Task: estimate the ML-r2SCAN result for Co3Ga2Ta6Zr (P-1).
Answer: interband ε2 (0.5 eV) 85

Task: estimate the ML-r2SCAN result for O3PdSi3 (C2/m).
Answer: interband ε2 (0.5 eV) 6.4

Task: estimate the ML-r2SCAN result for Ca2NiSi3 (Fmmm).
Answer: interband ε2 (0.5 eV) 30.9

Task: estimate the ML-r2SCAN result for Ti3Zn4Pd2 (C2/m).
Answer: interband ε2 (0.5 eV) 56